Machine-learning estimates, not calculations

## PtTe2(0001) deposited on Li2S(111)
ML-r²SCAN+rVV10 results
remark: this method failed a lab check: work of separation
ideal work of separation (W_sep): 0.4 J/m²

## WN(10-10) deposited on AgScSe2(10-10)
ML-r²SCAN+rVV10 results
remark: this method failed a lab check: work of separation
ideal work of separation (W_sep): 0.4 J/m²

## NiS(02-21) deposited on TiSe(10-10)
ML-r²SCAN+rVV10 results
ideal work of separation (W_sep): 1.5 J/m²

## Co2MnSi(111) deposited on BeTe(111)A
ML-r²SCAN+rVV10 results
remark: this method failed a lab check: work of separation
ideal work of separation (W_sep): 2.3 J/m²

## Be(0001) deposited on PrMg(111)
ML-r²SCAN+rVV10 results
ideal work of separation (W_sep): 2.3 J/m²

## MgTa2O6(100) deposited on BaS(100)
ML-r²SCAN+rVV10 results
ideal work of separation (W_sep): 0.9 J/m²

## Ni(111) deposited on TaON(100)
ML-r²SCAN+rVV10 results
remark: this method failed a lab check: work of separation
ideal work of separation (W_sep): 1.5 J/m²

## Ta3B2(110) deposited on Ta(110)
ML-r²SCAN+rVV10 results
ideal work of separation (W_sep): 6 J/m²